Machine-learning estimates, not calculations

| Compound | Space group | Case | Functional | Remark | +2/0 ionization level above the VBM [eV] |
|---|---|---|---|---|---|
| diamond cubic Si | Fd-3m | extra Na atom between lattice sites directly beside a single Li interstitial | ML-estimated HSE06 | shallow levels aren't counted | 0.98 |